Approximate values from a learned model for possibly hypothetical materials (not calculations)

Ru2Si/Cd2SeTe (001) stack | ML-r²SCAN | interfacial energy σ 1.3 J/m²
(010) Ta6Ti3N10 surface [C2, No. 5] | ML-r²SCAN | work function Φ 3.6 eV
IrO2 (110)/1L MoTe2 junction | ML-r2SCAN+rVV10 with HSE06 band edges (remark: this method failed a lab check) | electron Schottky barrier 1.3 eV
NaPbP3O9 [P-1] | ML-HSE | estimated band gap 6.2 eV
interface of In0.5Al0.0625Ga0.4375As with Ga0.1875Al0.8125P on In0.215Ga0.785As(001) | ML-HSE06+SOC (remark: this method failed a lab check) | hole barrier from the first layer into the second layer 0.7 eV
glassy Mo–Al (65 at.% Mo and 35 at.% Al) | ML-r²SCAN (remark: a learned potential made the glass) | E_form 0.1 eV atom⁻¹
LiGa (110) (Fd-3m) contact to Al2O3 (100) (C2/m) | ML-r2SCAN+rVV10 with HSE06 band edges (remark: this method failed a lab check) | electron Schottky barrier 2.0 eV
amorphous SiO2–HfO2 dielectric stack incorporating a layer of Cs–P–O with cation fractions of 50% Cs and 50% P | ML-r²SCAN (remark: a learned potential made the glass; this method failed a lab check; the HfO2 is largely crystalline) | change in threshold voltage -1.28 V
RbAcCr2O8 [P-3m1, No. 164], Rb-site vacancy (V_{Rb}) | ML-r2SCAN with HSE06 band edges (remark: further charges may be stable) | charge-state transition level (0/1-) referenced to the VBM 1.2 eV
CdNiCoF7 [Cc, No. 9] | ML-r2SCAN+U | estimated band gap 1.7 eV
RbMgBi2O6 [Fm-3m] | ML-r2SCAN+rVV10 | rigidity modulus 82 GPa
Y2Cu2O5 [C2/m, No. 12] | ML-r²SCAN (remark: without LO-TO splitting) | ω_max(Γ) 640 cm-1
Na2CaThF8 [I-4m2, No. 119] | ML-r²SCAN (remark: without LO-TO splitting) | ω_max(Γ) 463 cm-1
monolayer α-In2Se3 (octahedral In down) on Au(111) | ML-r2SCAN+rVV10 with HSE06 band edges (remark: this method failed a lab check) | electron Schottky barrier -0.4 eV
B6C2F12 [R-3, No. 148] | ML-r²SCAN | electron effective mass 1.3 m_0
Ti13In15Pd3Au8 [P2/m, No. 10] | ML-HSE | estimated band gap 0.0 eV
(0001) Cs2PuTa3O12 surface [R-3m, No. 166] | an ML model of the study of adsorption in HSE06 (starting from r2SCAN's structures) | adsorption energy E_ads of H2O calculated with the HSE06 hybrid functional -0.9 eV
RuAl (110) (Pm-3m) contact to CdO (100) (Fm-3m), coincidence cell 2 | ML-r2SCAN+rVV10 with HSE06 band edges (remark: this method failed a lab check) | electron Schottky barrier -1.1 eV
Rb3TlPt2I8 [I4/mmm, No. 139] | ML-r2SCAN+rVV10 | effective mass (holes) 1.2 m_0
Hf2Pt9In [P4/mmm, No. 123] | ML-r²SCAN | estimated band gap 0.0 eV
CaAuAlO4 [P212121] | ML-r²SCAN (remark: without LO-TO splitting) | ω_max(Γ) 800 cm-1
monolayer WSSe (S side down) on AuAl2(111) | ML-r2SCAN+rVV10 | work per unit area to rigidly separate the interface 0.6 J/m²
(0001) CrVTeO6 surface [P-3m1, No. 164] | an ML model of the study of adsorption in HSE06+D4 (starting from r2SCAN's structures) | O* adsorption energy ΔE_ads (hybrid DFT, HSE06+D4) 2.7 eV
Ca15Sn21Ge14Pd20 [Cmmm] | ML-r²SCAN | unscreened plasma frequency 3.2 eV